# Estimates from a network trained on simulations for materials that may not exist (not simulated directly)

[ML-r²SCAN+rVV10] tetragonal FePt(100) grown on tetragonal Mg2NF(001), lattice match 2 (remark: this method failed a lab check): work of separation = 1.74 J/m2
[ML-r²SCAN+rVV10] I4/mmm SrO2(001) on P4/nmm LaSF(001), fit 3 (remark: this method failed a lab check): work of separation = 0.45 J/m2
[ML-r²SCAN+rVV10] cubic HfRu(100) grown on cubic PbSe(100) (remark: this method failed a lab check): work of separation = 2.53 J/m2
[ML-r²SCAN+rVV10] cubic KMgF3(100) grown on cubic VTc(110) (remark: this method failed a lab check): work of separation = 0.93 J/m2
[ML-r²SCAN+rVV10] hexagonal MoS2(0001) grown on monoclinic Mg3P2O8(011) (remark: this method failed a lab check): work of separation = 0.23 J/m2
[ML-r²SCAN+rVV10] hexagonal CoSn(0001) grown on cubic ZrO2(111) (remark: this method failed a lab check): work of separation = 1.30 J/m2
[ML-r²SCAN+rVV10] orthorhombic MoO3(100) grown on tetragonal Ca2ZnN2(001) (remark: this method failed a lab check): work of separation = 1.23 J/m2
[ML-r²SCAN+rVV10] cubic PdGa(100) grown on hexagonal AlN(11-20) (remark: this method failed a lab check): work of separation = 1.63 J/m2
[ML-r²SCAN+rVV10] cubic HfW2(100) grown on tetragonal ZrSiS(001) (remark: this method failed a lab check): work of separation = 2.65 J/m2
[ML-r²SCAN+rVV10] Cmcm YSi(010) on P42/mnm SnO2(100) (remark: this method failed a lab check): work of separation = 2.80 J/m2
[ML-r²SCAN+rVV10] rhombohedral RbLuSe2(0001) grown on trigonal MgI2(0001) (remark: this method failed a lab check): work of separation = 0.13 J/m2
[ML-r²SCAN+rVV10] tetragonal Zr5Te4(110) grown on cubic CaO(100) (remark: this method failed a lab check): work of separation = 0.68 J/m2
[ML-r²SCAN+rVV10] tetragonal Sn(101) grown on cubic MgCu2(100), lattice match 3 (remark: this method failed a lab check): work of separation = 2.05 J/m2
[ML-r²SCAN+rVV10] tetragonal InGaP2(100) [zincblende (110)] grown on rhombohedral Al2O3(0001) (remark: this method failed a lab check): work of separation = 0.77 J/m2
[ML-r²SCAN+rVV10] cubic NaBr(110) grown on hexagonal ZrGe2(0001) (remark: this method failed a lab check): work of separation = 0.59 J/m2
[ML-r²SCAN+rVV10] orthorhombic Ni2Si(001) grown on tetragonal HfO2(101) (remark: this method failed a lab check): work of separation = 1.50 J/m2